Machine-learning estimates, not calculations

Compound; Theory; Remark; Work of separation [J/m²]
MgSe2 (100) grown on Ca3SiO (100); ML-r2SCAN+rVV10; -; 1.6
cobalt disilicide (110) grown on copper aluminum disulfide (110); ML-r2SCAN+rVV10; this method failed a lab check: work of separation; 1.5
potassium aurate (010) grown on aluminum arsenide (110); ML-r2SCAN+rVV10; -; 0.4
titanium nickel tin (110) grown on trigonal silica (01-11); ML-r2SCAN+rVV10; -; 2
titanium aluminide (101) grown on monoclinic HZO (001) [ferroelectric hafnia (100)]; ML-r2SCAN+rVV10; this method failed a lab check: work of separation; 2.2
palladium monogermanide (011) grown on yttrium chromite (001); ML-r2SCAN+rVV10; this method failed a lab check: work of separation; 1.3
Pm-3n Nb3Pt(110) on C2/c Ta6S(10-1); ML-r2SCAN+rVV10; -; 5.1
P4/mmm TiAlN2(001) [rock salt (100)] on Pnnm OsP2(101); ML-r2SCAN+rVV10; this method failed a lab check: work of separation; 2.6
P63/mmc Zr3Al3C5(0001) on Fm-3m Co2FeAl(100); ML-r2SCAN+rVV10; -; 3.8
P4/nmm Ta2Se(001) on Fm-3m LaS(100); ML-r2SCAN+rVV10; -; 0.9
hafnium dihydride (112) grown on molybdenum (100); ML-r2SCAN+rVV10; -; 4.4
aluminum fluoride (10-14) grown on calcium peroxide (001); ML-r2SCAN+rVV10; -; 0.5
Sr3P2O8 (0001) grown on SrIn2P2 (0001); ML-r2SCAN+rVV10; -; 0.3
Sr3BiN (110) grown on CZTS (100); ML-r2SCAN+rVV10; -; 1.1
Ru2B3 (10-10) grown on Ti3InN (110); ML-r2SCAN+rVV10; -; 5.5
AlGaAs2 (001) [zincblende (100)] grown on copper scandium oxide (11-20); ML-r2SCAN+rVV10; -; 1.1